Calculated results with some random noise added

Crystal	Symmetry	Case	Method	Remark	Result
wurtzite GaN	-	sulfur substitutional on nitrogen adjacent to a sulfur substitutional on nitrogen (S_N–S_N)	approximate DFT-HSE06	-	pair binding energy (neutral pair from neutral constituents, energy released on pairing) -0.71 eV
4H-SiC	#186	nitrogen substitutional on carbon adjacent to a vacancy on the carbon sublattice (N_C–V_C)	approximate DFT-HSE06	-	pair binding energy (N_C (q = +1) + V_C (q = -1) ⇌ (N_C–V_C) (q = 0), energy released on pairing) 1.59 eV
HfO₂	#29	lanthanum substitutional on hafnium adjacent to a vacancy on the oxygen sublattice (La_Hf–V_O)	approximate DFT-HSE06	-	pair binding energy (E_F at midgap, energy released on pairing) 1.46 eV
HfZrO₄	#7	gallium substitutional on hafnium adjacent to a gallium substitutional on hafnium (Ga_Hf–Ga_Hf), an ordered alloy	approximate DFT-HSE06	the host may rearrange around Ga_Hf–Ga_Hf(0)	pair binding energy (Ga_Hf (q = 0) + Ga_Hf (q = 0) ⇌ (Ga_Hf–Ga_Hf) (q = 0), energy released on pairing) 1.59 eV
Si-I	-	substitutional nitrogen dopant adjacent to a substitutional selenium dopant (N_Si–Se_Si)	approximate DFT-HSE06	-	pair binding energy (N_Si (q = 0) + Se_Si (q = +1) ⇌ (N_Si–Se_Si) (q = +1), energy released on pairing) 2.8 eV